Machine-learning estimates, not calculations

## Os(0001)/polar orthorhombic hafnia-type ZrO2(210)
ML-predicted r²SCAN+rVV10 results
remark: this method failed a lab check: a work of adhesion's change between two substrates
work of separation W_sep: 1.93 J/m^2

## film of orthorhombic RuB2(110) on hexagonal PtSn(10-11)
ML-predicted r²SCAN+rVV10 results
work of separation W_sep: 2.67 J/m^2